Estimates from a network trained on simulations (not simulated directly):

When VPd3 on Si(111) is calculated with ML-DFT (r2SCAN), the specific interfacial energy is -0.98 J m-2.
We ran ML-DFT (r2SCAN) on CoSi/CdZnTe2(110) and found that its specific interfacial energy is 1.82 J m-2.
When PtGe/ZnSe(001) is calculated with ML-DFT (r2SCAN), the specific interfacial energy is 1.06 J m-2.
We ran ML-DFT (r2SCAN) on W on ZnO(0001) and found that its specific interfacial energy is -0.11 J m-2.
When Lu3Si5/Ga2AsP(001) is calculated with ML-DFT (r2SCAN), the specific interfacial energy is 0.04 J m-2.
When InBi/AlGaSb2(001) is calculated with ML-DFT (r2SCAN), the specific interfacial energy is 0.33 J m-2.
We ran ML-DFT (r2SCAN) on Ni2Ga3/F-terminated diamond(110) and found that its specific interfacial energy is -3.48 J m-2.
When V3Rh/InP(110) is calculated with ML-DFT (r2SCAN), the specific interfacial energy is 0.59 J m-2.
When YIr2/Ga2AsSb(110) is calculated with ML-DFT (r2SCAN), the specific interfacial energy is 0.38 J m-2.
When ZrB12 on InGaAs2(001) is calculated with ML-DFT (r2SCAN), the specific interfacial energy is 1.53 J m-2.
When Ru2P/In2AsP(001) is calculated with ML-DFT (r2SCAN), the specific interfacial energy is 0.82 J m-2.
When Fe3Ge/AlGaAs2(001) is calculated with ML-DFT (r2SCAN), the specific interfacial energy is 2.10 J m-2.
When Nb2Se3/c-BN(110) is calculated with ML-DFT (r2SCAN), the specific interfacial energy is 3.41 J m-2.
We ran ML-DFT (r2SCAN) on Ni4B3/CdZnTe2(110) and found that its specific interfacial energy is 1.31 J m-2.
We ran ML-DFT (r2SCAN) on Y5Sn3/O-terminated diamond(110) and found that its specific interfacial energy is -3.48 J m-2.
When TiAl3/Si(111), with Ti segregation is calculated with ML-DFT (r2SCAN), the specific interfacial energy is 0.65 J m-2.
We ran ML-DFT (r2SCAN) on YRh2/AlGaAs2(110) and found that its specific interfacial energy is 0.20 J m-2.
When TiN on BAs(001) is calculated with ML-DFT (r2SCAN), the specific interfacial energy is 1.67 J m-2.
When ScZn12 on ZnSe(110) is calculated with ML-DFT (r2SCAN), the specific interfacial energy is 0.59 J m-2.
When RhGa/Si(100), with F segregation is calculated with ML-DFT (r2SCAN), the specific interfacial energy is -0.21 J m-2.
When La2Sn5/InGaAs2(110) is calculated with ML-DFT (r2SCAN), the specific interfacial energy is 0.06 J m-2.
We ran ML-DFT (r2SCAN) on Ti2Pd/F-terminated diamond(100) and found that its specific interfacial energy is -2.15 J m-2.
When MoN/Ga2AsP(001) is calculated with ML-DFT (r2SCAN), the specific interfacial energy is -2.16 J m-2.
When YPt2/InGaAs2(110) is calculated with ML-DFT (r2SCAN), the specific interfacial energy is 0.36 J m-2.
When SrGe/GaSb(100) is calculated with ML-DFT (r2SCAN), the specific interfacial energy is -0.35 J m-2.
We ran ML-DFT (r2SCAN) on NiGa/c-BN(001) and found that its specific interfacial energy is 4.42 J m-2.
When Ru2B3/Si(100) is calculated with ML-DFT (r2SCAN), the specific interfacial energy is 1.02 J m-2.
When TaSi2/3C-SiC(100) is calculated with ML-DFT (r2SCAN), the specific interfacial energy is 2.67 J m-2.
We ran ML-DFT (r2SCAN) on Hf2Ga3/Si(100) and found that its specific interfacial energy is 0.85 J m-2.
When ErAu2/Si(111) is calculated with ML-DFT (r2SCAN), the specific interfacial energy is 0.60 J m-2.
We ran ML-DFT (r2SCAN) on VNi3 on In2AsP(110) and found that its specific interfacial energy is 0.70 J m-2.
We ran ML-DFT (r2SCAN) on Zr2Si on AlGaSb2(001) and found that its specific interfacial energy is 0.56 J m-2.